{"formula": "monoclinic CuC4OMoH7Cl (110) surface", "sg": "C2/m, No. 12", "case": "from the bulk band edges", "xc": "ML-r2SCAN+rVV10", "ionization potential [eV]": 4.8}
{"formula": "rhombohedral F6IrZn (21-31) surface", "sg": "R-3, No. 148", "case": "from the bulk band edges", "xc": "ML-HSE", "ionization potential [eV]": 9.2}